Properties predicted by machine learning for materials that may not exist (not first-principles results)

ML-r2SCAN+SOC run on Li4ScNbO6 in Pm-3m finished: spin splitting ΔCB = 0.0 meV
ML-r2SCAN meta-GGA run on Al2ZnCd3F14 in P3_121, #152 finished: estimated smallest valence-to-conduction band separation at the same k-point = 4.77 eV